Surrogate-model predictions for materials that may not exist.

When Pnnm OsP2(010) on C2/c YNbO4(010) is calculated with ML-r2SCAN+rVV10 (remark: this method failed a lab check), the W_sep is 0.63 J m⁻².